Surrogate-model predictions

Y3Al5O12 (Ia-3d), Cl migration by the interstitial mechanism, garnet, charge +3 | ML-estimated DFT-HSE06 | migration barrier 1.61 eV
AlAs, vacancy-assisted diffusion of substitutional Li on Al sites, q=-5 | ML-DFT-r2SCAN | migration barrier 1.64 eV
ZnSe (F-43m), Ti migration by the interstitial mechanism, zinc-blende, charge +1 | estimated DFT-HSE06 | migration barrier 1.34 eV
orthorhombic Si2N2O, vacancy-assisted diffusion of substitutional I on N sites, q=+1 | surrogate DFT-HSE06 | migration barrier 5.01 eV
fluorite-type NiSi2, vacancy-assisted diffusion of substitutional Te on Ni sites | ML-predicted DFT-r2SCAN | migration barrier 3.3 eV
polar orthorhombic HfO2, migration of the Si interstitial, q=+2 | ML-DFT-r2SCAN | migration barrier 1.78 eV
tetragonal ZrO2, migration of the Ar interstitial, q=0 | ML-DFT-r2SCAN | migration barrier 1.29 eV
orthorhombic YF3, migration of the Ta interstitial, q=+5 | estimated DFT-HSE06 | migration barrier 2.57 eV
GaSb, migration of the F interstitial, q=-1 | ML-estimated DFT-HSE06 | migration barrier 0.89 eV
Ge (Fd-3m), vanadium migration by the interstitial mechanism, diamond-cubic, charge 0 | ML-estimated DFT-r2SCAN | migration barrier 0.85 eV
β-Si3N4, migration of the Fe interstitial, q=+2 | ML-DFT-r2SCAN | migration barrier 0.36 eV
GeO2 (P42/mnm), Mn migration by the interstitial mechanism, rutile, charge +3 | ML-predicted DFT-r2SCAN | migration barrier 0.92 eV
wurtzite BeO, migration of the S interstitial, q=+2 | estimated DFT-r2SCAN | migration barrier 1.3 eV
bixbyite In2O3, migration of the Mo interstitial, q=+2 | ML-predicted DFT-HSE06 | migration barrier 1.67 eV
bixbyite Y2O3, migration of the W interstitial, q=+3 | estimated DFT-r2SCAN | migration barrier 2.19 eV
4H-SiC, vacancy-assisted diffusion of substitutional Bi on C sites, q=-1 | surrogate DFT-r2SCAN | migration barrier 5.08 eV
bixbyite Sc2O3, migration of the Pd interstitial, q=+2 | estimated DFT-r2SCAN | migration barrier 1.84 eV
Ag, vacancy-assisted diffusion of substitutional In on Ag sites | ML-estimated DFT-r2SCAN | migration barrier 0.68 eV
ZnO (P63mc), Ti migration by the interstitial mechanism, wurtzite, charge +2 | ML-estimated DFT-HSE06 | migration barrier 1.18 eV
rock-salt TiC, vacancy-assisted diffusion of substitutional Sn on Ti sites | ML-estimated DFT-r2SCAN | migration barrier 5.19 eV
AlN (P63mc), vanadium migration by the interstitial mechanism, wurtzite, charge +3 | ML-estimated DFT-r2SCAN | migration barrier 2.1 eV
TiO2 (I41/amd), Mo migration by the interstitial mechanism, anatase, charge +4 | ML-predicted DFT-HSE06 | migration barrier 1.83 eV
CdTe (F-43m), Mo migration by the interstitial mechanism, zinc-blende, charge 0 | ML-estimated DFT-r2SCAN | migration barrier 0.78 eV
bulk 2H-MoS2, migration of the Ga interstitial, q=-1 | ML-predicted DFT-HSE06 | migration barrier 1.23 eV